These calculated values have been blurred a little, so none is exact.

The binding energy Eb (neutral defects, positive = bound) obtained with approximate hybrid DFT (HSE06) for the N_O-Na_i associate in α-quartz silica (P3221, No. 154) is 5.5 eV.
Q: What is the approximate hybrid DFT (HSE06) binding energy Eb (neutral defects, positive = bound) for the V_Ga-F_i associate in wurtzite gallium nitride (P63mc, No. 186) (remark: v_Ga–F_i(0) can rearrange into a lower defect; v_Ga–F_i can rearrange into a lower defect; F_i can rearrange into a lower defect)? A: 3.0 eV.
The approximate hybrid DFT (HSE06) result for the binding energy Eb (neutral defects, positive = bound) of N on S's site next to Ta on Mo's site in 2H-MoS2 (P63/mmc) is about 0.7 eV.
Method: approximate hybrid DFT (HSE06); property: binding energy Eb (neutral defects, positive = bound); structure: the Ga_Hf-Ga_Hf associate in HZO (Pc, No. 7, ordered alloy phase) (remark: the host may rearrange around Ga_Hf–Ga_Hf(0)); value: 1.72 eV.
Note on the Be_Ga-Sn_Ga associate in wurtzite gallium nitride: binding energy Eb (neutral defects, positive = bound) with approximate hybrid DFT (HSE06) is about 3.76 eV.
With the approximate hybrid DFT (HSE06) functional, the binding energy Eb (neutral defects, positive = bound) for the Al_Zn-In_Zn associate in cubic zinc selenide works out to 0.30 eV.
Evaluating the binding energy Eb (neutral defects, positive = bound) for the B_Si-B_Si associate in zinc-blende SiGe (ordered alloy phase) (remark: B_Si–B_Si(-2) can rearrange into a lower defect; B_Si(-1) can rearrange into a lower defect) with approximate hybrid DFT (HSE06) gives about -0.55 eV.
For the Sc_Mg-H_i associate in magnesium oxide (Fm-3m, No. 225), we find the approximate hybrid DFT (HSE06) binding energy Eb (neutral defects, positive = bound) to be 3.29 eV.
